ML estimates for materials that may not exist

Calculations on a-SiO2/a-HfO2 (oxide layer: 75% Yb + 25% U) with ML-DFT (r2SCAN) (remark: a learned potential made the glass; this method failed a lab check; the HfO2 is largely crystalline) yield a threshold shift of -0.146 V.